Estimated by a model fitted to DFT

NbAu<sub>2</sub>(11-20) covered by Ti<sub>3</sub>InN(100); surrogate r²SCAN+rVV10; work of separation (WoS): 3.7 J m-2
Rh(001)/α-MoB-type MoB(112) stack; surrogate r²SCAN+rVV10 (remark: this method has passed no lab check, and failed one on pairs that react); interfacial cleavage energy: 4.9 J m-2
P4/nmm SrHBr(001) on F-43m TaRuSb(110); surrogate r²SCAN+rVV10; work of separation (WoS): 0.5 J m-2
cubic La(110) covered by LuRh<sub>2</sub>(110); surrogate r²SCAN+rVV10; work of separation (WoS): 3.5 J m-2
I41/amd ScVO4(100) on P63mc CdS(10-10); surrogate r²SCAN+rVV10; work of separation (WoS): 0.3 J m-2
Gd<sub>2</sub>Sn<sub>2</sub>O<sub>7</sub>(110) covered by cubic GeTe(111); surrogate r²SCAN+rVV10; work of separation (WoS): 0.6 J m-2
CoGa(110) covered by Cs(100); surrogate r²SCAN+rVV10; work of separation (WoS): 0.8 J m-2
Ta(110) covered by SrSn<sub>2</sub>As<sub>2</sub>(0001); surrogate r²SCAN+rVV10; work of separation (WoS): 1.7 J m-2
CuAlSe<sub>2</sub>(110) covered by tetragonal BaTiO<sub>3</sub>(110); surrogate r²SCAN+rVV10; work of separation (WoS): 1.4 J m-2
ZnSiAs<sub>2</sub>(100) covered by VIr<sub>3</sub>(110); surrogate r²SCAN+rVV10 (remark: this method failed a lab check: work of separation); work of separation (WoS): 3.1 J m-2
Fm-3m PbS(100) on P21/c ZrO2(110); surrogate r²SCAN+rVV10; work of separation (WoS): 0.9 J m-2
Ge(100) covered by NdSe<sub>2</sub>(100); surrogate r²SCAN+rVV10; work of separation (WoS): 0.9 J m-2
trigonal La<sub>2</sub>O<sub>3</sub>(0001) covered by LaOF(001); surrogate r²SCAN+rVV10; work of separation (WoS): 1.1 J m-2
hexagonal Co(10-11) covered by LaBi(100); surrogate r²SCAN+rVV10; work of separation (WoS): 2.1 J m-2
Hf(10-11) covered by In(001); surrogate r²SCAN+rVV10; work of separation (WoS): 2.7 J m-2
TiO<sub>2</sub>(101) (I4<sub>1</sub>/amd) covered by c-BN(110); surrogate r²SCAN+rVV10; work of separation (WoS): 1.3 J m-2
R-3c FeBO3(10-11) on Fm-3m Li3Sb(110); surrogate r²SCAN+rVV10; work of separation (WoS): 1.8 J m-2
Hf (10-11)/RbLaS2 (10-11) stack; surrogate r²SCAN+rVV10 (remark: this method failed a lab check: work of separation); work of separation (WoS): 1.2 J m-2
orthorhombic BaTiO<sub>3</sub>(010) covered by LuPd(100); surrogate r²SCAN+rVV10 (remark: this method failed a lab check: work of separation); work of separation (WoS): 2.7 J m-2
rhombohedral InSe(0001) covered by BaAl<sub>2</sub>O<sub>4</sub>(0001); surrogate r²SCAN+rVV10; work of separation (WoS): 0.4 J m-2
WSi<sub>2</sub>(110) covered by PrB<sub>6</sub>(111); surrogate r²SCAN+rVV10; work of separation (WoS): 2.4 J m-2
CrB(010) covered by Nb<sub>3</sub>B<sub>2</sub>(100); surrogate r²SCAN+rVV10; work of separation (WoS): 5.4 J m-2
LaSF(001) covered by CuAl(10-1); surrogate r²SCAN+rVV10 (remark: this method failed a lab check: work of separation); work of separation (WoS): 1 J m-2
LaPt<sub>2</sub>(110) covered by MnPd(101); surrogate r²SCAN+rVV10; work of separation (WoS): 3.2 J m-2
I4/mcm V5Si3(100) on Fm-3m LaBi(100); surrogate r²SCAN+rVV10; work of separation (WoS): 2.3 J m-2
CuPd(110) on VSi2(11−21) (C40 structure); surrogate r²SCAN+rVV10 (remark: this method has passed no lab check, and failed one on pairs that react); interfacial cleavage energy: 3.5 J m-2
Ta(110)/FeSi-type RhSi(001) stack; surrogate r²SCAN+rVV10 (remark: this method has passed no lab check, and failed one on pairs that react); interfacial cleavage energy: 4.2 J m-2
V<sub>2</sub>C(110) covered by LaMg<sub>3</sub>(100); surrogate r²SCAN+rVV10; work of separation (WoS): 2.7 J m-2
BaNb<sub>4</sub>O<sub>6</sub>(001) covered by ScAl<sub>3</sub>(100); surrogate r²SCAN+rVV10; work of separation (WoS): 2.2 J m-2
Nb<sub>2</sub>C(201) covered by NdHg(110); surrogate r²SCAN+rVV10; work of separation (WoS): 2.7 J m-2
V<sub>2</sub>O<sub>5</sub>(001) covered by RuGa<sub>2</sub>(001); surrogate r²SCAN+rVV10; work of separation (WoS): 1.1 J m-2
NaTmS<sub>2</sub>(10-14) covered by Ge(100); surrogate r²SCAN+rVV10; work of separation (WoS): 1.1 J m-2